Estimates, from a fitted model

For each compound: ML-estimated enthalpy of formation [eV/atom]; ML-estimated thermal conductivity [W/(m K)]
KLuF4 (potassium lutetium fluoride), -4.0 2.98
AgAlI$_4$, -0.69 0.393
Hf$_4$Lu$_5$, -0.10 15.3
CuHS, -0.23 2.47
Co$_2$S$_3$O$_{12}$, -1.4 3.92
MoMnSr$_2$S$_6$, -1.4 1.23
NiC$_2$, 0.33 37.1
LaNaCl$_4$ (P-6), -2.6 1.28
Ga$_2$BeTe$_4$, -0.45 4.56
As$_5$Al$_3$, -0.41 5.1
CoAg$_2$GeS$_4$ (I-42m), -0.40 0.85
TaScO$_4$, -3.5 5.1
Co$_5$Si$_4$Pd, -0.47 23.0
Sc$_2$LaO$_6$, -3.3 3.98
Si$_3$Mo, -0.35 15.9
EuCdF5, -3.4 2.12
EuAl3.17Ga0.83, -0.40 17.9
SrRb$_6$, 0.00 32.8
CoOF, -1.6 9.6
Fe4O, -0.40 14.0
Na$_2$H$_2$SO$_5$, -1.7 1.55
W$_6$NiO$_{13}$, -1.9 7.6
Ta$_3$Al, -0.16 11.9
LuBr$_3$, -2.1 1.48
LuY$_6$C$_9$ClO$_{28}$, -2.6 3.06
Mo$_2$MnO$_6$, -2.0 4.88
Ce$_5$As$_3$, -1.3 1.84
Pt$_3$Ba$_5$, -0.70 4.51
Ag7Ge2, 0.03 39.5
Er$_2$K$_3$I$_9$, -1.6 0.53
CePt2, -1.1 9.7
PdGe$_4$, -0.17 19.8